| Crystal | Theory | Remark | Metal gate effective work function [eV] |
|---|---|---|---|
| PtSb in contact with HfO2, interfacial oxygen 7 nm⁻² | ML-r2SCAN meta-GGA | a learned potential made the glass; this method failed a lab check | 5.59 |
| crystalline Ni3Nb in contact with HfO2, interfacial oxygen 2 nm⁻² | ML-r2SCAN meta-GGA | a learned potential made the glass; this method failed a lab check | 4.32 |
| Ti3Y in contact with HfO2 | ML-r2SCAN meta-GGA | a learned potential made the glass; this method failed a lab check | 3.35 |
| TeW on amorphous HfO2 | ML-r2SCAN meta-GGA | a learned potential made the glass; this method failed a lab check | 4.30 |
| Sc3Mo on amorphous Al2O3 with 7 O/nm² between them | ML-r2SCAN meta-GGA | a learned potential made the glass; this method failed a lab check | 3.16 |
| GaLa in contact with ZrO2 | ML-r2SCAN meta-GGA | a learned potential made the glass; this method failed a lab check | 3.55 |
| TaSr on amorphous HfO2 | ML-r2SCAN meta-GGA | a learned potential made the glass; this method failed a lab check | 3.24 |
| crystalline Pt3Al on amorphous ZrO2 with 7 O/nm² between them | ML-r2SCAN meta-GGA | a learned potential made the glass; this method failed a lab check | 5.71 |
| Tl3La in contact with HfSiO4 | ML-r2SCAN meta-GGA | a learned potential made the glass; this method failed a lab check | 3.75 |
| crystalline Ru3Zn in contact with HfO2, interfacial oxygen 7 nm⁻² | ML-r2SCAN meta-GGA | a learned potential made the glass; this method failed a lab check | 5.35 |
| crystalline Ti3Al in contact with HfO2, interfacial oxygen 7 nm⁻² | ML-r2SCAN meta-GGA | a learned potential made the glass; this method failed a lab check | 3.73 |
| CoY on amorphous Al2O3 | ML-r2SCAN meta-GGA | a learned potential made the glass; this method failed a lab check | 3.29 |